Estimated by a model fitted to DFT

an AlGaAs2(112) [zincblende (110)]/P2O5(100) junction was studied in ML-predicted r2SCAN+rVV10, where its ideal work of separation (W_sep) equals 0.24 J m-2.
a LaRh(010)/Ni2B(101) junction was studied in ML-predicted r2SCAN+rVV10, where its ideal work of separation (W_sep) equals 3.06 J m-2.
Within ML-predicted r2SCAN+rVV10, a MgAg(110)/WSi2(001) junction is found to have an ideal work of separation (W_sep) of 2.45 J m-2.
Within ML-predicted r2SCAN+rVV10, a hexagonal Si3N4(10-10)/MgBe2N2(0001) junction is found to have an ideal work of separation (W_sep) of 2.66 J m-2.
Within ML-predicted r2SCAN+rVV10, a MgB2(0001)/TiO2(101) (P42/mnm) junction (remark: this method failed a lab check: work of separation) is found to have an ideal work of separation (W_sep) of 2.27 J m-2.
Within ML-predicted r2SCAN+rVV10, a Be(0001)/TiAl(101) junction is found to have an ideal work of separation (W_sep) of 3.34 J m-2.
Within ML-predicted r2SCAN+rVV10, Pa-3 PdSb2(100) on Pm-3m SrTl(100) is found to have an ideal work of separation (W_sep) of 1.64 J m-2.
Within ML-predicted r2SCAN+rVV10, a NbO(100)/CdSiAs2(110) junction (remark: this method failed a lab check: work of separation) is found to have an ideal work of separation (W_sep) of 2.13 J m-2.
Within ML-predicted r2SCAN+rVV10, Fm-3m Au(100) on P-6m2 WC(10-11) is found to have an ideal work of separation (W_sep) of 3.4 J m-2.
Within ML-predicted r2SCAN+rVV10, Sn(100) in contact with tetragonal zirconia-structured HfO2(001) (remark: this method failed a lab check: a work of adhesion's change between two substrates) is found to have a separation work of 0.46 J m-2.
Zn(0001) in contact with polar orthorhombic hafnia-structured HfO2(100) was studied in ML-predicted r2SCAN+rVV10 (remark: this method failed a lab check: a work of adhesion's change between two substrates), where its separation work equals 0.56 J m-2.
a CaO2(001)/TlBr(110) junction was studied in ML-predicted r2SCAN+rVV10, where its ideal work of separation (W_sep) equals 0.43 J m-2.
Within ML-predicted r2SCAN+rVV10, Ag(111) in contact with ZnO(11−20) (remark: this method failed a lab check: a work of adhesion's change between two substrates) is found to have a separation work of 1.02 J m-2.
Ag(001) in contact with O-terminated PdCoO2(0001) was studied in ML-predicted r2SCAN+rVV10 (remark: this method has passed no lab check, and failed one on pairs that react), where its separation work equals 2.55 J m-2.
Ir(001) on PtSi(210) (MnP structure) was studied in ML-predicted r2SCAN+rVV10 (remark: this method has passed no lab check, and failed one on pairs that react), where its separation work equals 3.85 J m-2.
an YB12(111)/Ta(110) junction was studied in ML-predicted r2SCAN+rVV10, where its ideal work of separation (W_sep) equals 7.52 J m-2.
a Rh(111)/Ta5Ge3(110) junction was studied in ML-predicted r2SCAN+rVV10, where its ideal work of separation (W_sep) equals 5.32 J m-2.
Within ML-predicted r2SCAN+rVV10, Cu(001) in contact with N-terminated ε-TaN-structured TaN(11−21) (remark: this method has passed no lab check, and failed one on pairs that react) is found to have a separation work of 2.46 J m-2.
a Mo2B(001)/Pt2Si3(10-10) junction was studied in ML-predicted r2SCAN+rVV10, where its ideal work of separation (W_sep) equals 3.85 J m-2.
a cubic La(110)/ScSe(100) junction was studied in ML-predicted r2SCAN+rVV10, where its ideal work of separation (W_sep) equals 1.25 J m-2.
P63/mmc NiAs(10-11) on Immm V3B4(112) was studied in ML-predicted r2SCAN+rVV10, where its ideal work of separation (W_sep) equals 3.06 J m-2.
an YScO3(001)/OsSi(110) junction was studied in ML-predicted r2SCAN+rVV10, where its ideal work of separation (W_sep) equals 2.06 J m-2.
Within ML-predicted r2SCAN+rVV10, a CoSi2(111)/Mo5Ge3(110) junction is found to have an ideal work of separation (W_sep) of 3.49 J m-2.
Al(111) in contact with α-silicon nitride-structured Si3N4(10−10) was studied in ML-predicted r2SCAN+rVV10 (remark: this method failed its lab check), where its separation work equals 2.56 J m-2.
Within ML-predicted r2SCAN+rVV10, Fm-3m InTe(110) on R3m MoS2(0001) (remark: this method failed a lab check: work of separation) is found to have an ideal work of separation (W_sep) of 0.36 J m-2.
Within ML-predicted r2SCAN+rVV10, CuAu(101) in contact with LiGaO2(010) (remark: this method failed a lab check: a work of adhesion's change between two substrates) is found to have a separation work of 1.14 J m-2.
a TiW(100) [bcc (100)]/NiF2(100) junction was studied in ML-predicted r2SCAN+rVV10 (remark: this method failed a lab check: work of separation), where its ideal work of separation (W_sep) equals 1.51 J m-2.
a CaAg(001)/PbBi2S4(001) junction was studied in ML-predicted r2SCAN+rVV10 (remark: this method failed a lab check: work of separation), where its ideal work of separation (W_sep) equals 1.98 J m-2.
Within ML-predicted r2SCAN+rVV10, an Ir(111)/HoHg(110) junction is found to have an ideal work of separation (W_sep) of 3.8 J m-2.
I4/mmm NbPd3(001) on Cmc21 Bi2SiO5(100) was studied in ML-predicted r2SCAN+rVV10 (remark: this method failed a lab check: work of separation), where its ideal work of separation (W_sep) equals 3.39 J m-2.
Within ML-predicted r2SCAN+rVV10, a Ti(0001)/Mg3Sb2(01-11) junction (remark: this method failed a lab check: work of separation) is found to have an ideal work of separation (W_sep) of 1.94 J m-2.
a Ti8C5(01-12)/Ba2CaWO6(110) junction was studied in ML-predicted r2SCAN+rVV10 (remark: this method failed a lab check: work of separation), where its ideal work of separation (W_sep) equals 2.76 J m-2.